Estimated by a model fitted to DFT

[ML-HSE] monoclinic HfO₂ (space group P2₁/c), defect pair of Hf-site B and O-site F (B_Hf–F_O) (remark: shallow levels aren't counted): (0/−1) charge transition level below the CBM = 0.7 eV
[ML-estimated HSE] monoclinic ZrO₂, defect pair of Zr-site Ta and Zr-site Ti (Ta_Zr–Ti_Zr) (remark: shallow levels aren't counted): (+2/+1) charge transition level below the CBM = 5 eV
[estimated HSE] quartz (SiO₂) (space group P3₂21), defect pair of an O vacancy and Cu at an interstitial site (V_O–Cuᵢ) (remark: shallow levels aren't counted): donor ionization energy (+1/0) = 2.25 eV
[ML-estimated HSE] zinc-blende Si₀.₅Ge₀.₅ (space group F4̄3m), defect pair of Ge-site As and Mn at an interstitial site (As_Ge–Mnᵢ), ordered arrangement of the alloy atoms (remark: shallow levels aren't counted): donor ionization energy (+1/0) = 0.23 eV
[ML-predicted HSE] magnesium oxide MgO, defect pair of a Mg vacancy and Fe at an interstitial site (V_Mg–Feᵢ) (remark: shallow levels aren't counted): (−1/−2) charge transition level below the CBM = 0.44 eV
[ML-estimated HSE] cubic BAs (space group F-43m), Ga on As's site next to Hf on B's site (remark: shallow levels aren't counted): (0/−1) charge transition level below the CBM = 1.16 eV
[ML-predicted HSE] Si₂N₂O (space group Cmc2₁), defect pair of N-site As and Si-site Y (As_N–Y_Si) (remark: shallow levels aren't counted): (+3/+2) charge transition level below the CBM = 5.93 eV
[ML-HSE] ordered Hf₀.₅Zr₀.₅O₂ (space group Pc), defect pair of O-site Te and a Hf vacancy (Te_O–V_Hf), ordered arrangement of the alloy atoms (remark: shallow levels aren't counted): (−2/−4) charge transition level below the CBM = 2.38 eV
[ML-predicted HSE] 3C-SiC (space group F-43m), S on C's site next to interstitial Na (remark: shallow levels aren't counted): (+3/+1) charge transition level below the CBM = 0.3 eV
[ML-estimated HSE] corundum (Al₂O₃), defect pair of O-site Cl and Li at an interstitial site (Cl_O–Liᵢ) (remark: shallow levels aren't counted): (+2/0) charge transition level below the CBM = 1.19 eV
[ML-HSE] indium gallium zinc oxide InGaZnO₄ (space group P2/m), defect pair of Ga-site Mn and interstitial O (Mn_Ga–Oᵢ), ordered arrangement of the alloy atoms (remark: shallow levels aren't counted): (+2/+1) charge transition level below the CBM = 2.51 eV
[ML-predicted HSE] diamond cubic Si (space group Fd-3m), F on Si's site next to interstitial Cl (remark: shallow levels aren't counted): donor ionization energy (+1/0) = 0.76 eV
[ML-estimated HSE] zinc selenide ZnSe, defect pair of Zn-site Hf and Se-site S (Hf_Zn–S_Se) (remark: shallow levels aren't counted): (+2/+1) charge transition level below the CBM = 0.5 eV
[ML-HSE] gallium nitride GaN, defect pair of Ga-site Nb and N-site O (Nb_Ga–O_N) (remark: shallow levels aren't counted): (+3/+2) charge transition level below the CBM = 1.91 eV
[surrogate HSE] monoclinic Ga₂O₃, defect pair of Ga-site Fe and Ga-site Na (Fe_Ga–Na_Ga) (remark: shallow levels aren't counted): (−1/−2) charge transition level below the CBM = 2.42 eV
[ML-predicted HSE] rutile SnO₂, defect pair of Sn-site La and Sn-site Si (La_Sn–Si_Sn) (remark: shallow levels aren't counted): (0/−1) charge transition level below the CBM = 1.62 eV
[surrogate HSE] c-BN, defect pair of B-site Nb and H at an interstitial site (Nb_B–Hᵢ) (remark: shallow levels aren't counted): (0/−1) charge transition level below the CBM = 1.21 eV
[ML-estimated HSE] Ge, defect pair of a substitutional Ga atom and a substitutional Zn atom (Ga_Ge–Zn_Ge) (remark: shallow levels aren't counted): (−1/−2) charge transition level below the CBM = 0.48 eV
[estimated HSE] hexagonal La₂O₃ (space group P3̄m1), defect pair of Cu at an interstitial site and F at an interstitial site (Cuᵢ–Fᵢ) (remark: shallow levels aren't counted): (+2/+1) charge transition level below the CBM = 4.4 eV
[estimated HSE] bixbyite In₂O₃, defect pair of O-site N and Na at an interstitial site (N_O–Naᵢ) (remark: shallow levels aren't counted): (+3/+2) charge transition level below the CBM = 1.47 eV
[ML-predicted HSE] 2H-WS2 (space group P63/mmc), Ca on W's site next to Y on W's site (remark: shallow levels aren't counted): (0/−1) charge transition level below the CBM = 1.04 eV
[estimated HSE] aluminum nitride AlN, defect pair of Al-site Re and Al-site Zn (Re_Al–Zn_Al) (remark: shallow levels aren't counted): (−1/−2) charge transition level below the CBM = 0.5 eV
[ML-predicted HSE] ceria (CeO₂) (space group Fm3̄m), defect pair of O-site F and Cu at an interstitial site (F_O–Cuᵢ) (remark: shallow levels aren't counted): (+2/0) charge transition level below the CBM = 0.36 eV
[surrogate HSE] ZrSiO₄ (space group I4₁/amd), defect pair of Zr-site Ti and Li at an interstitial site (Ti_Zr–Liᵢ) (remark: shallow levels aren't counted): (0/−1) charge transition level below the CBM = 1.15 eV